- amorphous SiO2–HfO2 dielectric stack incorporating a layer of Dy–V–O with cation fractions of 50% Dy and 50% V: ML-r2SCAN (remark: a learned potential made the glass; this method failed a lab check; the HfO2 is largely crystalline) threshold voltage shift ΔVth -0.22 V
- amorphous SiO2/HfO2 with an oxide layer of 75% Ac and 25% P: ML-r2SCAN (remark: a learned potential made the glass; this method failed a lab check; the HfO2 is largely crystalline) threshold voltage shift ΔVth -0.56 V